Estimates, from a fitted model

For each compound: ML-estimated volume per atom [Å³]; ML-estimated formation enthalpy [eV/atom]
SnUS [I4/mmm] is 23.0 -1.19
ThIr3As is 17.49 -0.79
MgPo is 35.5 -0.77
UH₁₀C₂O₇ is 9.25 -1.29
Cr₂U₂O₁₇Br₂ is 16.47 -1.72
PtU₂S₄ is 20.8 -1.55
NpLi₅O₆ is 9.84 -2.52
Mo₂U₃Rb₂O₁₄ is 16.99 -2.86